| Formula | Functional | Remark | Electron injection barrier [eV] |
|---|---|---|---|
| monolayer MoSi2N4 on V(110) | ML-r2SCAN+rVV10 with HSE06 band edges | this method failed a lab check | 0.1 |